trigonal Mg3In2Zn4 [P-3m1] | ML-r²SCAN | sunlight absorbed by an opaque piece: 16 %
monoclinic Al6GaTe2S3 [C2/m] | ML-r²SCAN | sunlight absorbed by an opaque piece: 60 %
tetragonal PtNiCuZn [P4mm] | ML-r²SCAN | sunlight absorbed by an opaque piece: 34 %
monoclinic Mg3Ag4Ga2 [C2/m] | ML-r²SCAN | sunlight absorbed by an opaque piece: 25 %
LaYCr4In2 [P-6m2] | ML-r²SCAN | sunlight absorbed by an opaque piece: 48 %
monoclinic Pd6Au3Pb [P2_1/m] | ML-r²SCAN | sunlight absorbed by an opaque piece: 35 %
La5Ag5In2 [C2/m] | ML-r²SCAN | sunlight absorbed by an opaque piece: 40 %
orthorhombic SbMoCo [Fddd] | ML-r²SCAN | sunlight absorbed by an opaque piece: 44 %
tetragonal WTa3 [P4/mmm] | ML-r²SCAN | sunlight absorbed by an opaque piece: 34 %
rhombohedral Ge5N4Te [R-3m] | ML-r²SCAN | sunlight absorbed by an opaque piece: 54 %
orthorhombic Rb4PdSi3 [Pmm2] | ML-r²SCAN | sunlight absorbed by an opaque piece: 66 %
hexagonal Ba3Ca6Ni2Pt [P6_3/mmc] | ML-r²SCAN | sunlight absorbed by an opaque piece: 41 %